At the ML model of the study of a defect (r2SCAN, against HSE06's band edges) level, the point defect Hᵢ in tantalum(V) nitride (space group Cmcm, orthorhombic) (remark: further charges may be stable) shows a defect's formation energy in mid-gap, under the growth that favours it of 0.2 eV.

At the ML-DFT-r2SCAN level, Al with Mg in solid solution (550 K) shows a free energy of segregation to grain boundaries of -0.3 eV.

According to ML-DFT-r2SCAN, the point defect V_{Nd}× in CaNd₂Os₃In₉ (space group Fmm2, orthorhombic) (at the Nd-rich extreme) has a formation energy of 3.3 eV.

At the ML-r2SCAN with hybrid band edges level, the amorphous Ho₂Si₂O₇/GaN interface (remark: a learned potential made the glass; this method failed a lab check; 4f levels left out) shows an electron barrier of 2.8 eV.

At the ML-r2SCAN, quasi-harmonic to first order level, Mg3BeSe4 (space group Pm-3m) shows a mean linear thermal expansion at 300 K by r2SCAN of 18 10⁻⁶/K.

At the ML-DFT-r2SCAN level, amorphous Si42La32Al19Mg7 oxynitride with 31% N (remark: a learned potential made the glass) shows a formation energy of -2.6 eV/atom.

According to ML-DFT-r2SCAN, cadmium pyrotantalate (space group C2/m, monoclinic) has an electronic permittivity by r2SCAN of 3.8.

According to ML-DFT-r2SCAN, NaPd₃HgPb₄ (space group P6/mmm, hexagonal) has a shear modulus of 14 GPa.

At the ML-r2SCAN+rVV10 level, Fe(110) on Si-ended CoSi(111) (FeSi structure) (remark: this method failed a lab check) shows a work of separation of 4.1 J/m².

At the ML-r2SCAN+U level, Y₅MnOs₃O₁₆ (space group Cmmm, orthorhombic) shows a shear modulus of 83 GPa.

According to ML-r2SCAN+rVV10, C16H22STi (space group P-1) has a mean electron effective mass of 17 m_e.

At the ML model of the study of a defect (r2SCAN+rVV10, against HSE06's band edges) level, In on Cd's site in Cs2MgCd2Te4 (space group Ibam) (remark: further charges may be stable) shows a defect's formation energy in mid-gap, under the growth that favours it of 0.2 eV.

At the ML-r2SCAN+rVV10 level, magnesium nitride chloride (space group R-3m, rhombohedral) (300 K) shows an isotopically pure lattice thermal conductivity of 11 W/(m K).

According to ML-DFT-r2SCAN, the (10-1) facet of Cd₂Al₂SiO₇ (space group P2₁, monoclinic) (from the bulk band edges) has an ionization energy of 7.4 eV.

At the ML-r2SCAN+rVV10 with HSE06 band edges level, the point defect F_{S} in tin sesquisulfide (space group Pnma, orthorhombic) (under the most favorable growth conditions for the defect) (remark: further charges may be stable) shows a formation energy with Fermi level in mid gap of 0.6 eV.

At the ML-r2SCAN+rVV10 level, MgBr₂ (0001) deposited on BaHfN₂ (001), fit 2 (remark: this method failed a lab check) shows a work of separation of 0.2 J/m².

At the ML-DFT-HSE06 level, the (110) facet of K₄PuF₁₀ (space group C2/m, monoclinic) (from the bulk band edges) shows an ionization energy of 8.1 eV.

At the ML-DFT-r2SCAN level, Ru and Ge on each other's sites in V5Ru6Ge (space group P2/m) (charge: 0) shows an energy to exchange two nearby atoms of 0.1 eV.

According to ML-r2SCAN+rVV10, the (10-2) facet of Ba₃CrO₆ (space group P2₁/c, monoclinic) has a surface energy of 0.6 J/m2.

According to ML-r2SCAN with HSE06 band edges, NbNi3 on Si(111) (remark: this method failed a lab check) has an electron barrier of 0.5 eV.

At the ML-r2SCAN+rVV10 level, melt-quenched amorphous Se-Nb-Ga-Te (20 at.% Nb, 14 at.% Ga and 5 at.% Te, balance Se) (remark: a learned potential made the glass) shows a formation energy of -0.6 eV/atom.

According to ML-DFT-r2SCAN, GaC2As (space group I-42d) has an estimated band gap of 1.7 eV.

According to ML-r2SCAN with HSE06 band edges, F on O's site in Si2Ag2Ge3O11 (space group P21/m) (remark: further charges may be stable) has a transition level above valence band (+1/0) of 2.8 eV.

At the ML-DFT-r2SCAN level, Sc₁₈In₂RuPt₆ (space group P1, triclinic) shows a shear modulus of 29 GPa.